Machine-learning estimates, not calculations

Formula & Space group & System & Method & Result \\
\hline
c-silicon & - & chromium-arsenic pair (Cr$_\text{i}$–As$_\text{Si}$) & ML-estimated HSE06 & E$_{bind}$ (As$_\text{Si}$ (q = +1) + Cr$_\text{i}$ (q = +1) -> (As$_\text{Si}$-Cr$_\text{i}$) (q = +2), positive means attraction) -0.41 eV \\
monoclinic hafnium dioxide & - & phosphorus-cadmium pair (PHf–CdHf) & estimated HSE06 & E$_{bind}$ (Fermi level at the conduction band minimum, positive means attraction) -0.7 eV \\
wurtzite gallium(III) nitride & - & chlorine-iron pair (Cl$_\text{i}$–Fe$_\text{Ga}$) & ML-HSE06 & E$_{bind}$ (Fermi level at the conduction band minimum, positive means attraction) 0.36 eV \\
monoclinic HZO (HfZrO$_{4}$) & #7 & vacancy-strontium pair (VHf–SrHf), chemically ordered alloy & ML-estimated HSE06 & E$_{bind}$ (Sr$_\text{Hf}$ (q = -2) + V$_\text{Hf}$ (q = 0) -> (Sr$_\text{Hf}$-V$_\text{Hf}$) (q = -2), positive means attraction) 1.12 eV \\
wurtzite ZnO & P63mc & C on O's site next to interstitial Be & estimated HSE06 & E$_{bind}$ (C$_\text{O}$ (q = 0) + Be$_\text{i}$ (q = +2) -> (C$_\text{O}$-Be$_\text{i}$) (q = +2), positive means attraction) 0.42 eV \\
rutile GeO2 & P42/mnm & Cl on O's site next to interstitial O & ML-estimated HSE06 & E$_{bind}$ (Cl$_\text{O}$ (q = +1) + O$_\text{i}$ (q = +1) -> (Cl$_\text{O}$-O$_\text{i}$) (q = +2), positive means attraction) -0.57 eV \\
zinc-blende SiGe & - & nickel-vacancy pair (Ni$_\text{i}$–V$_\text{Ge}$), chemically ordered alloy & surrogate HSE06 & E$_{bind}$ (Fermi level in the middle of the gap, positive means attraction) 1.72 eV \\
monoclinic zirconium oxide & - & fluorine-molybdenum pair (F$_\text{i}$–Mo$_\text{Zr}$) & surrogate HSE06 & E$_{bind}$ (Fermi level at the host's own trapped hole's level, positive means attraction) -0.38 eV \\